Estimates, from a fitted model

Columns: ML-estimated optical dielectric constant; ML-estimated bulk modulus [GPa]; ML-estimated shear modulus μ [GPa]
K4AlTe2I3Br12: 4.03, 11.9, 5.5
MgYb2Te4 (Fd-3m, No. 227): 7.4, 43.2, 16
Nd6N3ClO4: 5.1, 106, 50
Al0.94Au0.06N: 4.37, 196, 110
LiAsSe3 (R3c): 7.6, 22.5, 11
Ti2ZrN4: 13.6, 248, 150
Cs7Ge2F15: 2.10, 26.2, 10
TlGa0.9Al0.1S2 (C2/c): 6.3, 31.6, 15